Estimated by a model fitted to DFT

Crystal	Symmetry	Case	Functional	Remark	Result
wurtzite GaN	-	Hf on Ga's site next to interstitial H	estimated HSE06	-	complex binding energy for total charge 0 1.19 eV
Si	-	mobile interstitial W, q = +2, diamond-cubic	ML-estimated HSE06	-	energy barrier for diffusion (excluding formation) 1.91 eV
HfO2	Pca21	interstitial K next to interstitial vanadium (V, which isn't a vacancy)	estimated HSE06 hybrid DFT	-	E_bind for K_i (q = +1) + vanadium_i (q = +3) ⇌ (K_i-vanadium_i) (q = +4) (positive means attraction) -0.28 eV
β-Ga2O3	-	interstitial Li atom and an extra Fe atom between lattice sites side by side	estimated HSE06	-	energy gain upon Fe_i(+2) + Li_i(+1) → Fe_i–Li_i(+3) -0.57 eV
4H-SiC	P63mc	Cu at an interstitial site and Mg occupying one Si site on neighbouring sites	ML-estimated HSE06	-	Fermi-level-dependent binding energy at the conduction band's bottom 0.77 eV
alpha-quartz SiO2	P3221	single Li atom replacing Si with the Sn_Si substitutional defect as its nearest neighbour	surrogate HSE06	shallow levels aren't counted	thermodynamic charge transition level (-1/-2) from the valence band 4.17 eV
CuAu-I ordered InGaAs2	-	substitutional Al on the Ga site directly beside Sr at a site normally held by Ga, an ordered alloy	surrogate HSE06	shallow levels aren't counted	0/-1 charge-state transition energy above the VBM 0.09 eV
wurtzite AlN	-	complex of an aluminum atom at an interstitial site and a nitrogen atom at an interstitial site	surrogate HSE06	-	binding energy (positive if they attract) (between neutral defects) 6.03 eV
zinc-blende ZnSe	-	first-neighbour pair formed by S on the Se sublattice and Si on the Zn sublattice	estimated HSE06	shallow levels aren't counted	+2/0 level, VBM-referenced 1.87 eV
bixbyite In2O3	-	complex of Si on the O sublattice and Zn substituting for In at nearest-neighbour separation	ML-estimated HSE06	-	binding energy (positive if they attract) (Si_O(+6) + Zn_In(-1) → Si_O–Zn_In(+5)) 3.95 eV
alpha-Al2O3	-	C on O's site next to Sc on Al's site	ML-predicted HSE06	shallow levels aren't counted	thermodynamic charge transition level (+1/0) from the valence band 3.01 eV
baddeleyite (ZrO2)	-	S_O-K_i complex	estimated HSE06	-	binding energy associated with S_O(0) + K_i(+1) → S_O–K_i(+1) 0.19 eV